Estimated by a model fitted to DFT

When the hexagonal YB2(11-20)/antiferroelectric PbZrO3(001) interface is calculated with ML-estimated r²SCAN+rVV10 (remark: this method failed a lab check: work of separation), the work of separation is 1.63 J/m².

We ran ML-estimated r²SCAN+rVV10 on the monoclinic MoO2(10-1)/rhombohedral Sb(0001) interface and found that its work of separation is 0.32 J/m².

When the tetragonal Ti2N(110)/cubic Nb3Pt(111) interface is calculated with ML-estimated r²SCAN+rVV10, the work of separation is 4.59 J/m².

We ran ML-estimated r²SCAN+rVV10 on the cubic LuRh2(100)/orthorhombic NiSi(001) interface and found that its work of separation is 4.53 J/m².

We ran ML-estimated r²SCAN+rVV10 on the tetragonal Pd4Se(100)/tetragonal CuGaS2(101) interface (remark: this method failed a lab check: work of separation) and found that its work of separation is 1.9 J/m².

We ran ML-estimated r²SCAN+rVV10 on P-3m1 Ag2F(01-11) on F-43m CdS(110) (remark: this method failed a lab check: work of separation) and found that its work of separation is 0.86 J/m².

When the cubic TiC(100)/cubic Ca(100) interface is calculated with ML-estimated r²SCAN+rVV10, the work of separation is 1.69 J/m².

We ran ML-estimated r²SCAN+rVV10 on the cubic ThN(100)/triclinic HfZrO4(101) [baddeleyite (-101)] interface (remark: this method failed a lab check: work of separation) and found that its work of separation is 1.69 J/m².

We ran ML-estimated r²SCAN+rVV10 on HfSi2(101) with a Na(110) overlayer (remark: this method has passed no lab check, and failed one on pairs that react) and found that its work of separation is 1.12 J/m².

We ran ML-estimated r²SCAN+rVV10 on the cubic Laves phase PrMg2(111)/orthorhombic HfSi(110) interface and found that its work of separation is 2.26 J/m².

We ran ML-estimated r²SCAN+rVV10 on the tetragonal TiAl(110)/orthorhombic NiSi(011) interface and found that its work of separation is 3.02 J/m².

We ran ML-estimated r²SCAN+rVV10 on Pm-3n Nb3Au(110) on I41md NbAs(001) and found that its work of separation is 4.53 J/m².